Approximate values: calculated results with some random noise added.

The predicted CBO (top layer − the bottom layer) for arsenene on SnSe2, using approximate r2SCAN+rVV10 with HSE06 band edges, is 1.69 eV.
Method: approximate r2SCAN+rVV10 with HSE06 band edges; property: CBO (top layer − the bottom layer); structure: 1L-WSeTe/1L-BiTeI (remark: unreliable, as it has next to no gap); value: about 2.36 eV.
The approximate r2SCAN+rVV10 with HSE06 band edges CBO (top layer − the bottom layer) for 1L-BiOI/1L-PtSe2 is about -0.67 eV.
As for CdI2 on MoSSe, the CBO (top layer − the bottom layer) with approximate r2SCAN+rVV10 with HSE06 band edges comes out at -0.01 eV.
Approximate r2SCAN+rVV10 with HSE06 band edges predicts the CBO (top layer − the bottom layer) for 1L-MoO3/1L-ZrNCl (remark: unreliable, as it has next to no gap) to be about -2.17 eV.
Result for 1L-HgI2/1L-MoS2, approximate r2SCAN+rVV10 with HSE06 band edges level, CBO (top layer − the bottom layer): 0.63 eV.
